{"compound": "Lu4Bi9Sb3O24", "space_group": "Cm, #8", "method": "ML-r²SCAN+U, with HSE06's ε∞", "low-frequency dielectric constant": 29.2}
{"compound": "Ba2La2O5", "space_group": "R32, #155", "method": "ML-DFT (r2SCAN)", "low-frequency dielectric constant": 28.2}
{"compound": "rubidium bromide", "space_group": "Fm-3m, #225", "method": "ML-r²SCAN and r²SCAN+rVV10", "low-frequency dielectric constant": 4.50}
{"compound": "Cd8Be8O15Se", "space_group": "C2, #5", "method": "ML-r²SCANh", "low-frequency dielectric constant": 10.4}
{"compound": "Y2Hf2O5Se2", "space_group": "I4/mmm, #139", "method": "ML-DFT (r2SCAN)", "low-frequency dielectric constant": 15.0}
{"compound": "Ba6Sr3TaNO10", "space_group": "Cc, #9", "method": "ML-DFT (r2SCAN)", "low-frequency dielectric constant": 30.5}
{"compound": "CrSnF7", "space_group": "P-1, #2", "method": "ML-r²SCAN+U+rVV10 and HSE06", "low-frequency dielectric constant": 5.51}
{"compound": "LiTi2(AsO4)3", "space_group": "R-3c", "method": "ML-DFT (r2SCAN)", "low-frequency dielectric constant": 18.0}